crystal  space group  functional  reflectance dip wavelength [nm]
SrMg5Ru6  No. 65  ML-DFT-r2SCAN  468
SrScAs  No. 129  ML-r2SCAN+rVV10  595
La2Ga4Co3AgGe9  No. 160  ML-DFT-r2SCAN  479
Hf3Co5Sn3  Fm-3m  ML-DFT-r2SCAN  561
Y4MgCo2Cu  No. 123  ML-DFT-r2SCAN  554
V3HfCo2C2  No. 156  ML-DFT-r2SCAN  544
AlLi2Se4  Fd-3m  ML-DFT-r2SCAN  523
Ti10V2GaCu3Ir24  No. 160  ML-DFT-r2SCAN  626
LiNiPdP2  I-4m2  ML-DFT-r2SCAN  495
Hf2PdCu3Al2  No. 115  ML-DFT-r2SCAN  440
Y6Zn10PdRu2  No. 140  ML-DFT-r2SCAN  509
EuY6In5Ge8  R3m  ML-DFT-r2SCAN  531
Sc6Rh8Pb3  P4/mmm  ML-DFT-r2SCAN  447
HfPd5Se2  No. 139  ML-DFT-r2SCAN  564
NiCuZnCa  No. 216  ML-DFT-r2SCAN  523
SrAl2Sn2  No. 139  ML-DFT-r2SCAN  608